Every entry in this file is a machine-learned estimate of what the listed functional would return, not a calculated or measured result. Some random noise has been added.

The binding energy (energy released when two neutral defects form a neutral pair) for F at a site normally held by O and Ca at a site normally held by Sn side by side in rutile SnO2, according to ML-estimated HSE06, is 3.0 eV.
ML-estimated r2SCAN puts the interfacial segregation energy for the Te-on-Si substitution at the interface of Si(001) with an overlayer of TiRh3 (remark: an idealized interface) at about -1.7 eV.
In ML-estimated r2SCAN, the best-site segregation energy (interface minus semiconductor interior) associated with one Sn atom in place of a host Si atom located at the Si(001)/YH2 boundary (remark: an idealized interface) is -0.3 eV.
The predicted work of separation for a film of Al(111) on MgB-ended MgB2(10-14) (aluminium diboride structure) with 0.81 ML of Cl at the interface (remark: this method has passed no lab check, and failed one on pairs that react), using ML-estimated r2SCAN+rVV10, is 1.6 J/m².
For the pair binding energy (neutral charge states, negative if unbound) for the nearest-neighbour pair of the P-on-Si substitution and C on the Ge sublattice in SiGe (F-43m), the ML-estimated HSE06 value is about -0.5 eV.
Estimated relaxed film-substrate work of separation for Tl(0001) deposited over O at a dose of 5.3e14 cm^-2 on polar orthorhombic hafnia-type HfO2(210) (remark: this method failed a lab check: a work of adhesion's change between two substrates) (ML-estimated r2SCAN+rVV10): 1.2 J/m².
In this work, the segregation energy (minimum dopant energy over interface sites minus its energy within the semiconductor) for the Na interstitial at the junction of Cd (hcp) and Si(110) (remark: an idealized interface) at the ML-estimated r2SCAN level is -1.7 eV.
For Li3PO4(110) (lithiophosphate structure) coated with Sn(100), with Mg at a dose of 8.7e14 cm^-2 at the boundary (remark: this method failed a lab check: a work of adhesion's change between two substrates), the ML-estimated r2SCAN+rVV10 relaxed work of separation (impurity left on the energetically preferred surface) is 0.8 J/m².
Note that the ML-estimated HSE06 sequential binding energy (energy with which the preformed neutral cluster holds one further neutral interstitial) for the defect in Si made by adding interstitial Na to a dopant-vacancy complex of composition B4V is about 4.03 eV.
Within ML-estimated HSE06, the pair binding energy (energy of the isolated neutral defects minus that of the neutral pair) for substitutional Ge on the W site adjacent to an adsorbed Hf atom in monolayer WSe2 comes to 3.3 eV.
ML-estimated HSE06 pairing energy (isolated neutral defects minus neutral pair, positive if bound) for Ge at a site normally held by In and a single Ni interstitial side by side in InP (F-43m): about 0.3 eV.
Method: ML-estimated r2SCAN+rVV10; property: relaxed interfacial work of separation; structure: W(110) on V2C(111) (ζ-Fe2N structure) with 4.5 atoms/nm² of N between them (remark: this method has passed no lab check, and failed one on pairs that react); value: 3.9 J/m2.
Our ML-estimated r2SCAN estimate of the segregation energy (dopant energy at the best interface site minus that inside the semiconductor) for one B atom in an interstitial position at the interface that Ge(110) forms with TaSi2 (remark: an idealized interface) is -2.9 eV.
The ML-estimated HSE06 number for the binding energy (energy released when two neutral defects form a neutral pair) of the Fe_i defect as a nearest neighbour of an interstitial O atom in ZnS is about 2.9 eV.
